Learned estimates of DFT results for possibly hypothetical materials (not simulated directly).

| Compound | Space group | Functional | Frequency of the highest polar LO mode [cm^-1] |
|---|---|---|---|
| CdIn2HfN4 | I-42m | ML-r2SCAN meta-GGA | 697 |
| BiAlF6 | R-3 | ML-r2SCAN meta-GGA | 686 |
| MnTiN2 | I-42d | ML-r2SCAN meta-GGA | 757 |
| K2AgVSe4 | Fddd | ML-r2SCAN+rVV10 and HSE06 | 381 |
| ZrGeTe3S | Cmc21 | ML-r2SCAN and r2SCAN+rVV10 | 351 |
| BiS2 | C2/m | ML-r2SCAN and r2SCAN+rVV10 | 397 |
| CaCu2O2 | I41/amd | ML-r2SCAN meta-GGA | 685 |
| Rb5BaThAs3Se10 | P1 | ML-r2SCAN+rVV10 and r2SCAN | 277 |
| LiAlGeO4 | Pc | ML-r2SCAN meta-GGA | 960 |
| K2H13C14SN7 | R3m | ML-r2SCAN and r2SCAN+rVV10 | 3289 |
| Zn5Te4S | R3m | ML-r2SCAN and r2SCAN+rVV10 | 296 |
| YSiTe3 | P-31m | ML-r2SCAN and r2SCAN+rVV10 | 406 |
| Cu3NbSe2S2 | Cmm2 | ML-r2SCAN meta-GGA | 426 |
| Li3Co2Hg3I2Br11 | P-1 | ML-r2SCAN and r2SCAN+rVV10 | 344 |
| Na2LiReTc2O12 | P3_121 | ML-r2SCAN meta-GGA | 1027 |
| Eu3(BO3)2 | C2/c | ML-r2SCAN meta-GGA | 1375 |